Predictions of a model fitted to DFT for real and hypothetical materials

[ML-r²SCAN+rVV10] a-Te–Li–O (27.5 at.% Te, 11.8 at.% Li and 60.8 at.% O) (remark: a learned potential made the glass): formation energy = -1.33 eV/atom
[ML-r²SCAN+rVV10] monolayer h-BN on Ag(110): unrelaxed work of separation = 0.39 J/m²
[ML-r²SCAN with hybrid band edges] amorphous HfO1.71N0.19/gallium antimonide heterojunction (remark: a learned potential made the glass; this method failed a lab check): electron barrier = 2.10 eV
[ML-r2SCAN meta-GGA] Zn2Ga2Ag2B3 (space group C2): predicted band gap = 0.00 eV